{"formula": "Hf6Ir7Al16", "sg": "Fm-3m", "xc": "ML-r2SCAN", "remark": "without LO-TO splitting", "ω_max(Γ) [cm⁻¹]": 411}
{"formula": "amorphous Fe52Ni20Zr13Y15", "xc": "ML-r2SCAN", "remark": "a learned potential made the glass", "material density [g/cm3]": 6.9}
{"formula": "Ni₃Co₂", "sg": "C2/m, monoclinic", "xc": "ML-r2SCAN", "formation energy from the elements [eV/atom]": 0.0}
{"formula": "monoclinic LaNbO₄(110)/X₁-La₂SiO₅(100)", "xc": "ML-r2SCAN+rVV10 with HSE06 band edges", "valence band offset of LaNbO₄ with respect to La₂SiO₅ [eV]": 0.1}
{"formula": "rhombohedral NaInSe₂(011̄2)/cubic Y₂O₃(110)", "xc": "ML-r2SCAN+rVV10 with HSE06 band edges", "valence band offset of NaInSe₂ with respect to Y₂O₃ [eV]": 0.8}
{"formula": "Ho₃Nb₄PO₁₇", "sg": "Amm2, orthorhombic", "case": "niobium self-interstitial", "xc": "ML-HSE06", "remark": "further charges may be stable; 4f levels left out", "donor level (+/0) above Ev [eV]": 3.9}
{"formula": "amorphous (Te₀.₈₁Ge₀.₁₉)O₂", "xc": "ML-r2SCAN with HSE06's shift", "remark": "a learned potential made the glass; this method failed a lab check", "predicted optical band gap Eg from the Tauc plot [eV]": 3.7}
{"formula": "SrZr0.75Sn0.25O3/BiScO3 on Ba0.5Ca0.5TiO3(001)", "xc": "an ML model of a dielectric-dependent hybrid with spin–orbit coupling", "remark": "this method failed a lab check", "valence band offset of SrZr₀.₇₅Sn₀.₂₅O₃ with respect to BiScO₃ [eV]": -1.5}